## Ca4AgAuO6 [#63], Au-site vacancy
ML-HSE06 results
remark: further charges may be stable
(+1/0) level relative to the valence band maximum: 0.54 eV